Estimated by a model fitted to DFT

When SrHg(110) [Pm-3m]/AlSb(110) [F-43m] is calculated with surrogate r2SCAN+rVV10 (remark: this method failed a lab check: work of separation), the W_sep is 1.25 J m-2. We ran surrogate r2SCAN+rVV10 on SrZn2P2(0001) [P-3m1]/Sr4P2O(001) [I4/mmm] and found that its W_sep is 1.23 J m-2. When Ac(100) [Fm-3m]/IrO2(110) [P4_2/mnm] is calculated with surrogate r2SCAN+rVV10, the W_sep is 4.42 J m-2. We ran surrogate r2SCAN+rVV10 on C(100) [Fd-3m]/LaOF(001) [P4/nmm] and found that its W_sep is 1.33 J m-2. We ran surrogate r2SCAN+rVV10 on NbIr3(100) [Pm-3m]/PbTiO3(100) [Pm-3m] (remark: this method failed a lab check: work of separation) and found that its W_sep is 3.39 J m-2. We ran surrogate r2SCAN+rVV10 on ZrTe(11-20) [P-6m2]/LaCd(100) [Pm-3m] and found that its W_sep is 1.69 J m-2. When FeNi(101) [P4/mmm]/MgTiO3(0001) [R-3] is calculated with surrogate r2SCAN+rVV10 (remark: this method failed a lab check: work of separation), the W_sep is 1.32 J m-2. When Fd-3m TiW(110) [bcc (110)] on P-3m1 TiSe2(0001) is calculated with surrogate r2SCAN+rVV10, the W_sep is 2.12 J m-2. We ran surrogate r2SCAN+rVV10 on Cu(100) [Fm-3m]/MgAl2O4(100) [Fd-3m] (remark: this method failed a lab check: work of separation) and found that its W_sep is 1.4 J m-2. We ran surrogate r2SCAN+rVV10 on PdHg(101) [P4/mmm]/TbVO4(110) [I4_1/amd] (remark: this method failed a lab check: work of separation) and found that its W_sep is 0.77 J m-2. When TaS2(0001) [P6_3/mmc]/TaO2(101) [P4_2/mnm] is calculated with surrogate r2SCAN+rVV10, the W_sep is 1.52 J m-2. When CoGa3(111) [P4_2/mnm]/IrO2(100) [P4_2/mnm] is calculated with surrogate r2SCAN+rVV10, the W_sep is 2.81 J m-2. We ran surrogate r2SCAN+rVV10 on Fm-3m Ni(100) on Pm-3m SrMnO3(100) (remark: this method failed a lab check: work of separation) and found that its W_sep is 2.99 J m-2. When TbHg(100) [Pm-3m]/AlInN2(010) [Pmc2_1] [wurtzite (10-10)] is calculated with surrogate r2SCAN+rVV10 (remark: this method failed a lab check: work of separation), the W_sep is 2.77 J m-2. When Nb3Se4(10-10) [P6_3/m]/MgAu(110) [Pm-3m] is calculated with surrogate r2SCAN+rVV10, the W_sep is 1.21 J m-2. When TiB(101) [Pnma]/CuPN2(100) [I-42d] is calculated with surrogate r2SCAN+rVV10 (remark: this method failed a lab check: work of separation), the W_sep is 4.86 J m-2.